Machine-learning estimates for real and hypothetical materials

With ML-r2SCAN and r2SCAN+rVV10, we obtain for Ag$_2$BaSiS$_3$Se (space group Cm) a static dielectric constant of 10.7.